The ML-estimated Debye temperature of YbF2 is roughly 314 kelvin.
The ML-estimated elastic constant C11 of F6 Ir1 Sr1 is roughly 62 GPa.
The ML-estimated bulk modulus B of Cr3 Ga4 Mo2 is roughly 162 GPa.
The ML-estimated band gap of Ca3 Cd1 Li1 P1 Sb2 is roughly 1.01 electronvolts.
The ML-estimated Debye temperature of Ba1 Mo3 Sb2 is roughly 221 kelvin.
The ML-estimated volume per atom of B4 Dy1 Fe1 is roughly 10.1 Å³.
The ML-estimated formation enthalpy of Cs0.1K0.9AuBr4 is roughly -0.8 eV/atom.
The ML-estimated Debye temperature of B2 Ni1 Rh3 is roughly 388 kelvin.
The ML-estimated bulk modulus B of Cr2 Ga1 O1 is roughly 95 GPa.
The ML-estimated formation enthalpy of Fe3 Mg2 is roughly 0.03 eV/atom.
The ML-estimated band gap of Tl0.01Al1.99SiO5 is roughly 8.62 electronvolts.
The ML-estimated band gap of Ca1.9Zn0.1FeOsO6 is roughly 0.84 electronvolts.
The ML-estimated band gap of Sr2.82Ba0.18CuIrO6 is roughly 0.66 electronvolts.
The ML-estimated lattice constant c of Bi2 Eu1 Li1 [P4/nmm] is roughly 11.57 ångströms.
The ML-estimated volume per atom of Mn1 O9 Sr3 Ta2 is roughly 13.1 Å³.
The ML-estimated formation enthalpy of Cl2 Mg1 Na2 O1 is roughly -2.2 eV/atom.